compound; space group; system; functional; result
BiPb2LiO4; Pmn21; carriers: holes; ML-HSE06 with spin-orbit coupling where it matters, averaged at 300 K, over all directions; average effective mass of holes with the HSE06 hybrid functional 1.47 m₀
W2Mo3S10; C2/c; -; ML-vdW-DF3-opt2; estimated band gap E_g 0.86 eV